Surrogate-model predictions

Within surrogate r2SCAN+rVV10, a film of Au (111) on NbN (110) (remark: this method has passed no lab check, and failed one on pairs that react) is found to have a work of separation of 2.66 J/m².

tetragonal TiAl (101)/C15 YNi2 (111) was studied in surrogate r2SCAN+rVV10, where its work of separation equals 3.16 J/m².

Cmcm ZrGe2(010) on Pmn21 TaIrTe4(001) was studied in surrogate r2SCAN+rVV10, where its work of separation equals 1.04 J/m².

Within surrogate r2SCAN+rVV10, tetragonal Ni2B (211)/cubic Mo3Ga (110) is found to have a work of separation of 4.74 J/m².

Within surrogate r2SCAN+rVV10, Heusler Co2MnGe (111)/orthorhombic BaCl2 (100) (remark: this method failed a lab check: work of separation) is found to have a work of separation of 0.84 J/m².

rhombohedral Sb2TeSe2 (0001)/trigonal Pr2O2S (0001) was studied in surrogate r2SCAN+rVV10, where its work of separation equals 0.47 J/m².

Within surrogate r2SCAN+rVV10, ε-ZnO2H2 (001)/monoclinic Te2O5 (100) is found to have a work of separation of 1.29 J/m².

Within surrogate r2SCAN+rVV10, Cmcm FeAl6(001) on P63/mmc Ta4AlC3(0001) is found to have a work of separation of 4.02 J/m².

Within surrogate r2SCAN+rVV10, cubic PtAl (110)/hcp Os (0001) is found to have a work of separation of 3.76 J/m².

Within surrogate r2SCAN+rVV10, cubic RbF (100)/hexagonal WSe2 (0001) is found to have a work of separation of 0.26 J/m².

Within surrogate r2SCAN+rVV10, hexagonal VB2 (10-11)/cubic LaCd (100) is found to have a work of separation of 2.87 J/m².

Within surrogate r2SCAN+rVV10, Cu3Au-type PaIr3 (100)/orthorhombic PtGe (001) is found to have a work of separation of 3.71 J/m².

Within surrogate r2SCAN+rVV10, rutile IrO2 (100)/hexagonal BN (0001) (remark: this method failed a lab check: work of separation) is found to have a work of separation of 0.41 J/m².

Within surrogate r2SCAN+rVV10, tetragonal YSi2 (001)/trigonal IrGe4 (10-10) is found to have a work of separation of 1.95 J/m².

rhombohedral Ca2PI (10-14)/monoclinic MgGeO3 (11-1) was studied in surrogate r2SCAN+rVV10, where its work of separation equals 0.97 J/m².

Within surrogate r2SCAN+rVV10, cubic CoGa (110)/cubic AlP (110) (remark: this method failed a lab check: work of separation) is found to have a work of separation of 1.72 J/m².

Pm-3m HfRu(110) on R-3c GaBO3(10-11) was studied in surrogate r2SCAN+rVV10 (remark: this method failed a lab check: work of separation), where its work of separation equals 2.51 J/m².

Within surrogate r2SCAN+rVV10, orthorhombic Ru2Si (010)/cubic CdSe (110) (remark: this method failed a lab check: work of separation) is found to have a work of separation of 1.59 J/m².

Within surrogate r2SCAN+rVV10, orthorhombic Gd3GaO6 (110)/orthorhombic ScAlO3 (001) is found to have a work of separation of 2.27 J/m².

Cmcm HfGe2(010) on P21/m Bi2In4S9(001) was studied in surrogate r2SCAN+rVV10 (remark: this method failed a lab check: work of separation), where its work of separation equals 1.75 J/m².

Within surrogate r2SCAN+rVV10, a film of Fe (110) on β-gallia-type Ga2O3 (100) (remark: this method failed a lab check: a work of adhesion's change between two substrates) is found to have a work of separation of 1.39 J/m².

orthorhombic Pd2B (110)/cubic CoGa (111) was studied in surrogate r2SCAN+rVV10, where its work of separation equals 3.39 J/m².

rhombohedral GaF3 (0001)/rhombohedral CaCO3 (0001) was studied in surrogate r2SCAN+rVV10, where its work of separation equals 1.46 J/m².

cubic SrCl2 (111)/rhombohedral Th3N4 (0001) was studied in surrogate r2SCAN+rVV10, where its work of separation equals 0.45 J/m².